Predictions of a model fitted to DFT (not first-principles results):

compound	space group	method	mh [m0]
V3LaCl7	Cm	ML-r2SCAN+U+rVV10	13
monoclinic Ca₂SnTiO₆	Cc, #9	ML-r2SCAN	3
Tl2MnCl5	Cm	ML-r2SCAN+U+rVV10	1.8
triclinic Zn₇Be₈NiS₁₆	P1, #1	ML-r2SCAN	2.5